A fitted model's guesses for real and hypothetical materials (not calculations)

[ML-r2SCAN+U] SrMn3As2O9 [#15]: average electron effective mass = 0.4 mₑ
[ML-r2SCAN+rVV10] Zn2Br2N [#2]: average electron effective mass = 0.5 mₑ
[ML-DFT-r2SCAN] NaTlCeF6 [P-31c]: average electron effective mass = 48 mₑ
[ML-r2SCAN+rVV10] Fr2YAgCl6 [Pba2]: average electron effective mass = 0.5 mₑ
[ML-DFT-r2SCAN] Cs6Zn6SiF22 [#12]: average electron effective mass = 0.5 mₑ
[ML-r2SCAN+U+rVV10] NaMn2(SeO3)2(OH)·H2O [#2]: average electron effective mass = 2.5 mₑ
[ML-r2SCAN+U] Sr3Al2V12Fe4O42 [#2]: average electron effective mass = 28 mₑ
[ML-r2SCAN+U] Sr2Si3O8 [#186]: average electron effective mass = 0.5 mₑ
[ML-DFT-r2SCAN] Ba3LaNb3O12 [#160]: average electron effective mass = 2.0 mₑ
[ML-r2SCAN+U+rVV10] TlPbYCl6 [#163]: average electron effective mass = 1.7 mₑ
[ML-r2SCAN+rVV10] C14H20N2O [P-1]: average electron effective mass = 6 mₑ
[ML-r2SCAN+U] AmUI4Cl2 [#5]: average electron effective mass = 4 mₑ